Machine-learning estimates, not calculations

Calculations on C on Hf's site next to F on O's site in monoclinic HfO2 (P21/c) with ML-HSE06 hybrid DFT (remark: shallow levels aren't counted) yield a (3+/2+) defect level above the top of the valence band of 0.25 eV.